Estimated by a model fitted to DFT

Within ML-r²SCAN+rVV10, Pm-3m Pd3Sn(100) on Fm-3m Cu(110) is found to have an ideal work of separation of 3.42 J m-2. Within ML-r²SCAN+rVV10, a hexagonal Nb3S4 (10-10)/monoclinic ZnWO4 (010) junction (remark: this method failed a lab check: work of separation) is found to have an ideal work of separation of 1.18 J m-2. Within ML-r²SCAN+rVV10, a cubic CoAl2O4 (100)/stannite Ag2ZnSnS4 (001) junction is found to have an ideal work of separation of 1.27 J m-2. a hexagonal SrP (10-10)/PbFCl-type LaSF (101) junction was studied in ML-r²SCAN+rVV10, where its ideal work of separation equals 1.39 J m-2.